Compound & Space group & Method & Result \\
\hline
monoclinic K2Mg3Cl9 & No. 9 & ML-r2SCAN & ε_elec from r2SCAN 2.66 \\
monoclinic CaBiVO5 & No. 14 & ML-HSE06 & high-frequency relative permittivity 3.91 \\
cubic Sc2Hf2O7 & No. 227 & ML-r2SCAN & high-frequency relative permittivity 4.79 \\
triclinic CsCuCl6 & No. 2 & ML-HSE06 & high-frequency relative permittivity 3.65 \\
rhombohedral Al4C3 & No. 167 & ML-HSE06+D3 & high-frequency relative permittivity 7.18 \\
hexagonal HIO3 & No. 173 & ML-r2SCAN & high-frequency relative permittivity 3.84 \\
tetragonal Al4Ge6Se13S5 & No. 142 & ML-r²SCAN and r²SCAN+rVV10 & high-frequency relative permittivity 5.58 \\
Ge2MoO6 & C2/m & ML-r2SCAN & ε_elec from r2SCAN 5.53 \\
Ba2Al2Te5 & Aea2 & ML-r2SCAN & ε_elec from r2SCAN 6.03 \\
monoclinic Y4Nb3InW2O21 & No. 7 & ML-r2SCAN & high-frequency relative permittivity 4.83 \\
SnTi7O16 & C2/m & ML-r2SCAN & ε_elec from r2SCAN 6.11 \\
orthorhombic ZnSc2GeN4 & No. 31 & ML-r2SCAN & high-frequency relative permittivity 6.04 \\
trigonal K7PrMgCdNi9S16 & No. 156 & ML-HSE06 & high-frequency relative permittivity 5.39 \\
rhombohedral Ca4Bi2O9 & No. 155 & ML-r2SCAN & ε_elec from r2SCAN 3.92 \\
orthorhombic Mg3UN4 & No. 65 & ML-r2SCAN & ε_elec from r2SCAN 6.82 \\
Ca4BeSi10O25 & Cmme & ML-r2SCAN & ε_elec from r2SCAN 2.47 \\
orthorhombic Cs2KLuAs2 & No. 72 & ML-r²SCAN and r²SCAN+rVV10 & high-frequency relative permittivity 5.47 \\
orthorhombic Sr2AlV11O22 & No. 38 & ML-r²SCAN+U and HSE06 & high-frequency relative permittivity 6.24 \\
monoclinic SrGa4O7 & No. 15 & ML-r2SCAN & ε_elec from r2SCAN 3.12 \\
KFe2Co9Cu7O19 & R3 & ML-HSE06 & high-frequency relative permittivity 5.52 \\
Pb2TiGeO6 & Fm-3m & ML-r2SCAN & ε_elec from r2SCAN 6.75 \\
orthorhombic BaB4O7 & No. 31 & ML-HSE06 & high-frequency relative permittivity 3.05 \\
monoclinic Sr2PrTaO6 & No. 14 & ML-HSE06 & high-frequency relative permittivity 3.89 \\
tetragonal RbBeGa2SiAgTe7 & No. 109 & ML-r2SCAN & ε_elec from r2SCAN 7.25 \\